Machine-learning estimates, not calculations

C(0001) [P6₃/mmc] grown on Nb₂O₅(001) [C2/c] | ML-r²SCAN+rVV10 (remark: this method failed a lab check: work of separation) | work of separation: 0.25 J m⁻²